These calculated values have been blurred a little, so none is exact.

This section concerns the hydrogen interstitial defect at the interface formed by Si0.5Ge0.5 on the (001) face of germanium (incorporated dose: 0.78x10^14 at/cm2) (remark: the alloy is an ordered stand-in), whose interfacial segregation energy relative to bulk Si0.5Ge0.5 in approximate r²SCAN is about 0.03 eV.
Method: approximate r²SCAN; property: complex binding energy (In_{Si}⁻ + F_{i}⁺ -> (In_{Si}-F_{i})⁰, energy cost of separating the pair); structure: a nearest-neighbor F_{i}–In_{Si} pair in Si; value: about 0.64 eV.
The approximate r²SCAN value of the solute segregation energy ΔE_seg referenced to a bulk-like site in Si for Mg_Ge or Mg_Si at the interface between Si and the Si0.75Ge0.25(001) substrate (incorporated dose: 1.66x10^14 at/cm2) (remark: the alloy is an ordered stand-in) is about -0.33 eV.
The entry for a nearest-neighbor H_{i}–Ti_{Hf} pair in zircon-type HfSiO4 records the approximate HSE06 complex binding energy (neutral pair from neutral constituents, energy cost of separating the pair) as 3.2 eV.
We consider a nearest-neighbor Li_{i}–B_{Ge} pair in Ge, for which the approximate HSE06 complex binding energy (Fermi level at the conduction band minimum, energy cost of separating the pair) is about 0.06 eV.
In the case of Sb substituting for Ge in the amorphous Ti0.50(Si,Ge)0.50 contact film on Si0.5Ge0.5 (site 6 with 5 Ti, 1 Ge and 1 Si neighbors, wide sample 4), the energy change on segregation from the bulk from approximate HSE06+SOC is about -0.91 eV.
